Surrogate-model predictions

| Compound | Symmetry | Case | Theory | Result |
|---|---|---|---|---|
| monoclinic HfO2 | P21/c | In on Hf's site next to Mn on Hf's site | estimated HSE06 | binding energy Eb (energy released on pairing) for In_Hf′ + Mn_Hf′′′ ⇌ (In_Hf–Mn_Hf)′′′′ -0.52 eV |
| rutile SnO2 | - | Cu_Sn–Zn_Sn pair | ML-predicted HSE06 | binding energy Eb (energy released on pairing) for Cu_Sn× + Zn_Sn× ⇌ (Cu_Sn–Zn_Sn)× 1.3 eV |
| alpha-SnO | - | Ta_Sn–Va_Sn pair | ML-HSE06 | binding energy Eb (energy released on pairing) for Ta_Sn• + Va_Sn′′ ⇌ (Ta_Sn–Va_Sn)′ 0.69 eV |
| cubic BN | - | Na_B–O_N pair | ML-estimated HSE06 | binding energy Eb (energy released on pairing) for Na_B× + O_N• ⇌ (Na_B–O_N)• 2.07 eV |
| HfZrO4 | No. 7 | As_Zr–Si_Zr pair, an ordered alloy | ML-HSE06 | binding energy Eb (energy released on pairing) for As_Zr• + Si_Zr× ⇌ (As_Zr–Si_Zr)• 0.66 eV |
| m-ZrO2 | - | Ca_Zr–Cl_i pair | ML-HSE06 | binding energy Eb (energy released on pairing) for Ca_Zr′′ + Cl_i′ ⇌ (Ca_Zr–Cl_i)′′′ 0.25 eV |
| InGaZnO4 | No. 10 | Ag_Ga–O_Zn pair, an ordered alloy | estimated HSE06 | binding energy Eb (energy released on pairing) for EF = Ev + Eg/2 1.57 eV |
| diamond cubic Si | Fd-3m | Be on Si's site next to Zn on Si's site | ML-predicted HSE06 | binding energy Eb (energy released on pairing) for Be_Si′′ + Zn_Si• + h⁺ ⇌ (Be_Si–Zn_Si)× 1.5 eV |
| zircon-type HfSiO4 | - | F_O–Nb_Hf pair | ML-HSE06 | binding energy Eb (energy released on pairing) for F_O′ + Nb_Hf′ ⇌ (F_O–Nb_Hf)′′ 0.21 eV |
| β-Si3N4 | No. 176 | S_N–Si_N pair | ML-predicted HSE06 | binding energy Eb (energy released on pairing) for S_N• + Si_N• ⇌ (S_N–Si_N)•• -0.42 eV |
| rhombohedral LaAlO3 | - | Mg_Al–Re_Al pair | estimated HSE06 | binding energy Eb (energy released on pairing) for neutral pair from neutral constituents 4.13 eV |
| α-Al2O3 | R-3c | As on Al's site next to N on O's site | ML-predicted HSE06 | binding energy Eb (energy released on pairing) for As_Al•• + N_O• ⇌ (As_Al–N_O)••• -0.11 eV |
| GaAs | - | O_As–Y_Ga pair | surrogate HSE06 | binding energy Eb (energy released on pairing) for EF = Ev + Eg/2 0.97 eV |
| wurtzite AlN | P63mc | vacancy of N next to interstitial Li | ML-HSE06 | binding energy Eb (energy released on pairing) for neutral pair from neutral constituents 2.94 eV |
| bixbyite In2O3 | Ia-3 | Ca on In's site next to F on O's site | ML-HSE06 | binding energy Eb (energy released on pairing) for Ca_In× + F_O• ⇌ (Ca_In–F_O)• 0.45 eV |
| GaSb | - | S_Sb–Li_i pair | estimated HSE06 | binding energy Eb (energy released on pairing) for S_Sb′ + Li_i• ⇌ (S_Sb–Li_i)× 0.51 eV |
| Ge | - | Br_Ge–C_Ge pair | surrogate HSE06 | binding energy Eb (energy released on pairing) for Br_Ge•• + C_Ge× ⇌ (Br_Ge–C_Ge)•• 0.52 eV |
| ZrSiO4 | No. 141 | Mg_Zr–P_Zr pair | ML-estimated HSE06 | binding energy Eb (energy released on pairing) for Mg_Zr• + P_Zr• ⇌ (Mg_Zr–P_Zr)•• 0.55 eV |
| α-quartz GeO2 | - | In_Ge–Na_Ge pair | ML-estimated HSE06 | binding energy Eb (energy released on pairing) for Fermi level at the host's own trapped hole's level 0.78 eV |
| cubic Sc2O3 | No. 206 | Sn_Sc–Va_O pair | surrogate HSE06 | binding energy Eb (energy released on pairing) for Sn_Sc′ + Va_O• ⇌ (Sn_Sc–Va_O)× 1.38 eV |
| low quartz (SiO2) | - | Be_Si–Be_i pair | surrogate HSE06 | binding energy Eb (energy released on pairing) for EF = Ev + Eg/2 4.61 eV |
| cubic BAs | - | calcium incorporated on the boron sublattice next to the vanadium interstitial | estimated HSE06 | binding energy Eb (energy released on pairing) for Ca_B× + vanadium_i• ⇌ (Ca_B–vanadium_i)• 0.84 eV |
| Si2N2O | No. 36 | Hf_Si–H_i pair | ML-HSE06 | binding energy Eb (energy released on pairing) for Hf_Si× + H_i• ⇌ (Hf_Si–H_i)• 0.48 eV |
| anatase TiO2 | No. 141 | Si_Ti–Cu_i pair | surrogate HSE06 | binding energy Eb (energy released on pairing) for Si_Ti• + Cu_i•• ⇌ (Si_Ti–Cu_i)••• 0.34 eV |